Machine-learning estimates, not calculations

| compound | theory | remark | interfacial work of separation [J m⁻²] |
|---|---|---|---|
| γ-Li3PO4 (101) with a tetragonal SrNb4O6 (001) overlayer | ML-r²SCAN+rVV10 | this method failed a lab check: work of separation | 1.2 |
| orthorhombic Bi2TeO5 (100) with a tetragonal PaAs2 (001) overlayer | ML-r²SCAN+rVV10 | this method failed a lab check: work of separation | 1 |
| tetragonal BaSe3 (100) with a trigonal MgI2 (0001) overlayer | ML-r²SCAN+rVV10 | - | 0.2 |
| SiC (110) [F-43m] with a hexagonal Nb3Te4 (10-10) overlayer | ML-r²SCAN+rVV10 | this method failed a lab check: work of separation | 1.4 |
| tetragonal WSi2 (001) with a rhombohedral Bi (0001) overlayer | ML-r²SCAN+rVV10 | - | 0.9 |
| tetragonal CuAl2 (110) with a tetragonal MoO2 (100) overlayer | ML-r²SCAN+rVV10 | - | 2.5 |
| hexagonal CdS (10-10) with a hexagonal Nb3S4 (11-20) overlayer | ML-r²SCAN+rVV10 | this method failed a lab check: work of separation | 0.7 |
| I-43d Sc4C3(110) on P2/c MgWO4(110) | ML-r²SCAN+rVV10 | - | 3.3 |
| trigonal Ta2C (0001) with a cubic ZrB12 (110) overlayer | ML-r²SCAN+rVV10 | - | 5.6 |
| cubic PbTe (100) with a tetragonal PtS (001) overlayer | ML-r²SCAN+rVV10 | - | 0.4 |
| K (110) bonded to rutile-type MgF2 (110) | ML-r²SCAN+rVV10 | this method failed a lab check: a work of adhesion's change between two substrates | 0.4 |
| rhombohedral MgPdF6 (01-12) with a cubic BAs (110) overlayer | ML-r²SCAN+rVV10 | - | 1.7 |
| hexagonal LaZn5 (10-10) with a hexagonal Nb3S4 (10-10) overlayer | ML-r²SCAN+rVV10 | - | 1.6 |
| P-3m1 Ta2C(0001) on Pm-3m ZrRh3(100) | ML-r²SCAN+rVV10 | - | 6.3 |
| P4/nmm LaOF(101) on Fd-3m Ge(111) | ML-r²SCAN+rVV10 | - | 1.2 |
| Cmcm ZrSi2(001) on Fm-3m Au(111) | ML-r²SCAN+rVV10 | - | 2.5 |
| chalcopyrite MgGeAs2 (110) with a tetragonal Ta3B2 (111) overlayer | ML-r²SCAN+rVV10 | this method failed a lab check: work of separation | 2.7 |
| Pt(111) on ZrN(001) (rock salt structure) | ML-r²SCAN+rVV10 | this method has passed no lab check, and failed one on pairs that react | 4 |
| hexagonal NiSb (10-11) with a Cu3Au-type VIr3 (100) overlayer | ML-r²SCAN+rVV10 | - | 4 |
| TiAl (101) bonded to HfO2 (100) (polar orthorhombic hafnia type) | ML-r²SCAN+rVV10 | this method failed a lab check: a work of adhesion's change between two substrates | 1.9 |
| cubic SrF2 (111) with a tetragonal Pd4S (110) overlayer | ML-r²SCAN+rVV10 | this method failed a lab check: work of separation | 0.6 |
| orthorhombic Pb3O4 (100) with a MgCu2-type ScNi2 (100) overlayer | ML-r²SCAN+rVV10 | this method failed a lab check: work of separation | 3.9 |
| cubic LuRh2 (111) with an antifluorite Rh2P (111) overlayer | ML-r²SCAN+rVV10 | - | 3.4 |
| orthorhombic TcP3 (100) with an α-GaGeTe (0001) overlayer | ML-r²SCAN+rVV10 | - | 0.3 |